Typical ML-estimated thermal conductivity of NaYMo₂O₈: 1.53 W/mK

Typical ML-estimated Poissons ratio of ZrN₀.₀₇₅₂C₀.₈₆₄₈: 0.18

Typical ML-estimated transverse sound velocity of Mg₂.₉₈Y₀.₀₂Sb₂: 2.1 km/s

Typical ML-estimated Debye temperature of Bi₃Pd₅Si: 199 K

Typical ML-estimated E_g of Bi₂Sb₂Te₂.₂₅S₀.₇₅Se₃: 0.49 eV

Typical ML-estimated electronic dielectric constant of BrCl₅: 3.03

Typical ML-estimated stiffness coefficient C13 of Pr₀.₅Nd₀.₅: 13.4 gigapascals

Typical ML-estimated elastic constant c11 of Hf₄BrN₅: 342 GPa

Typical ML-estimated Debye temperature of RhV₂S₄: 334 K

Typical ML-estimated atomic volume of Re₂Ce₄SrO₁₄: 13.74 Å³/atom

Typical ML-estimated work function Φ of Rb2SeI6: 4.93 electronvolts

Typical ML-estimated enthalpy of formation of NI3: 0.36 eV/atom